ML-r²SCAN+rVV10 predicts that a (211)-oriented surface of magnesium tin oxide (MgSnO) [#51] has a work function Φ of 3.8 eV. an ML model of a dielectric-dependent hybrid + spin-orbit coupling predicts that the Ba$_{0.5}$Sr$_{0.5}$Hf$_{0.75}$Ti$_{0.25}$O$_3$/PbTiO$_3$ interface (substrate: KTaO$_3$(001)) (remark: this method failed a lab check) has a hole barrier from Ba$_{0.5}$Sr$_{0.5}$Hf$_{0.75}$Ti$_{0.25}$O$_3$ into PbTiO$_3$ of -1.4 eV. ML-HSE06 + spin-orbit coupling predicts that the AlAs$_{0.625}$P$_{0.375}$/In$_{0.5}$Al$_{0.5}$As$_{0.75}$P$_{0.25}$ interface (substrate: GaAs(001)) (remark: this method failed a lab check) has an electron barrier from AlAs$_{0.625}$P$_{0.375}$ into In$_{0.5}$Al$_{0.5}$As$_{0.75}$P$_{0.25}$ of 0.3 eV. ML-r2SCAN gives SrLa3Si4 [P63/mcm] a ΔH$_f$ of -0.7 eV/atom.